Machine-learning estimates, not calculations

Task: estimate the estimated r2SCAN+rVV10 result for hexagonal Ru₂B₃(101̄0) covered by tetragonal CoPt(100).
Answer: work of separation 4.04 J/m2

Q: What does estimated r2SCAN+rVV10 give for stannite Cu₂CdSnTe₄(101) covered by β′-NbRu(101) (remark: this method failed a lab check: work of separation)?
A: The work of separation is 2.54 J/m2.

Task: estimate the estimated r2SCAN+rVV10 result for tetragonal AuI(001) covered by cubic LiI(110).
Answer: work of separation 0.16 J/m2

Task: estimate the estimated r2SCAN+rVV10 result for hexagonal VP(101̄0) covered by monoclinic Ni₃Sn₄(001).
Answer: work of separation 1.88 J/m2

Task: estimate the estimated r2SCAN+rVV10 result for P63/mmc Pt2Si3(10-10) on Im-3m Ta(100).
Answer: work of separation 4.2 J/m2

Q: What does estimated r2SCAN+rVV10 give for Im-3m W(100) on Fm-3m LaBi(100)?
A: The work of separation is 2.25 J/m2.

Task: estimate the estimated r2SCAN+rVV10 result for cubic NaF(100) covered by hexagonal C(0001) (remark: this method failed a lab check: work of separation).
Answer: work of separation 0.26 J/m2

Q: What does estimated r2SCAN+rVV10 give for γ-AgI(100) covered by cubic ScN(100)?
A: The work of separation is 0.6 J/m2.